Estimates, from a fitted model

Columns: ML-estimated bandgap [eV]; ML-estimated atomic volume Ω [Å³]; ML-estimated bulk modulus [GPa]
Ba₀.₉₉Sn₀.₀₁P₂O₆ is 7.4 13.96 51
KPbCO₃F is 4.4 16.16 39.0
YFe₀.₆Al₀.₄O₃ is 2.3 11.11 191
Mo₀.₅₂W₀.₄₈S₁.₄₄Se₀.₅₆ is 1.8 18.41 56
Ni₂W₃O₈ is 1.9 10.60 186
Ga₆Te₁₀Ge is 1.0 31.0 31.2
Sr₂CdSO₆ [P2₁/c] is 4.8 13.53 98
SnGeSe₃ is 1.6 27.0 21.0
Na₂LiVO₄ [P2₁/m] is 3.7 12.58 47.9
CaH4C4F2 is 4.9 10.36 26.3
In2.82Fe0.18AgTe5 is 0.77 33.4 30.1
CsCeGeS₄ is 2.7 28.2 26.3
NaMgBr [P4/nmm] is 2.7 26.2 20.9
Ba₄Sb₃S₈I is 2.1 29.6 30.4
Na₂Sc₂GeSe₆ is 1.8 25.3 29.2
Cs₂DyCu₂.₈₂Ag₀.₁₈Te₄ is 1.3 30.5 29.0
Ga₀.₆₈In₀.₃₂As₀.₈Sb₀.₂ is 0.71 25.4 66
Cu₀.₅₅Ag₀.₄InTe₁.₉₂S₀.₀₈ is 0.9 30.7 40.2
Ga₁.₇Cu₀.₂S₂.₈ is 2.6 21.1 53
Sr₄ZrN₄ is 1.7 19.58 78
CdTe₀.₅S₀.₅ is 1.7 28.8 52
Y0.8Co0.2PtO3 is 1.6 12.15 192
Sr₂PdN₂ is 0.9 18.59 77
Cd₀.₉₄Rh₀.₀₆S [F-43m] is 2.3 24.5 62